Learned estimates of DFT results for known or invented materials

1. triclinic Ac₇ZnGa₃ThN₁₂ (space group P-1): ML-r2SCAN mean electron mass 0.7 m_e
2. rhombohedral LiNbO₃(11-20) on top of tetragonal CuGaSe₂(103): ML-r2SCAN+rVV10 with HSE06 band edges valence offset (film less substrate) -3.7 eV
3. hexagonal Zr (space group P6₃/mmc), zinc dissolved at low concentration: ML-r2SCAN heat of solution from its element -0.1 eV
4. rhombohedral Ca₂PI(0001) on top of rhombohedral NaNO₃(10-14): ML-r2SCAN+rVV10 with HSE06 band edges valence offset (film less substrate) 2.9 eV
5. Al alloyed with I (T = 700 K): ML-r2SCAN free energy of segregation to grain boundaries -1.8 eV
6. Sr2ScFe3O8 (space group I-42m): ML-HSE06 electronic permittivity 4.5
7. orthorhombic BaSrGa₂Se₅ (space group Pbca): ML-r2SCAN predicted band gap 2.2 eV
8. a-Si-Al-O-N (cation ratio Si:Al = 52:48, N/(N+O) = 0.47): ML-r2SCAN+rVV10 (remark: a learned potential made the glass) density 2.9 g/cm³